A fitted model's guesses for known or invented materials (not first-principles results):

[ML-r2SCAN + spin-orbit coupling] Ba5Te4S (Immm): valence spin splitting = 0.00 meV
[ML-r2SCAN + spin-orbit coupling] Ag3Sb3HfSe8 (R-3m): valence spin splitting = 0.00 meV
[ML-r2SCAN + spin-orbit coupling] C3H7SO2 (P2_12_12_1): valence spin splitting = 0.07 meV
[ML-r2SCAN + spin-orbit coupling] TlAg2OsCl8 (P-1): valence spin splitting = 0.00 meV
[ML-r2SCAN + spin-orbit coupling] Mg3MnH10 (I4122): valence spin splitting = 0.05 meV
[ML-r2SCAN + spin-orbit coupling] SrCa3Se4 (P6_3mc): valence spin splitting = 0.00 meV
[ML-r2SCAN + spin-orbit coupling] Ca3Ag2Br8 (C2/m): valence spin splitting = 0.00 meV
[ML-r2SCAN + spin-orbit coupling] SbCS4 (P-1): valence spin splitting = 0.01 meV
[ML-r2SCAN + spin-orbit coupling] Si4Ge4H6O (R3m): valence spin splitting = 0.14 meV
[ML-r2SCAN + spin-orbit coupling] GaPF6 (Fm-3m): valence spin splitting = 0.00 meV
[ML-r2SCAN + spin-orbit coupling] SbBO4 (I4_1/amd): valence spin splitting = 0.00 meV
[ML-r2SCAN + spin-orbit coupling] Ge8H13BrN4O3 (C2): valence spin splitting = 2.80 meV